Surrogate-model predictions for possibly hypothetical materials

crystal	space group	functional	mean atomic volume [Å³/atom]
Sr3MnO5	R-3	ML-r2SCAN meta-GGA	14
Pd3Se4	R3m	ML-vdW-DF-cx	20